La2Sc3SiNi2Ge3 (Cc, #9) / ML-DFT-r2SCAN / theoretical density 5.81 g/cm³
In3CuB6 (P6_3mc, #186) / ML-DFT-r2SCAN / theoretical density 6.19 g/cm³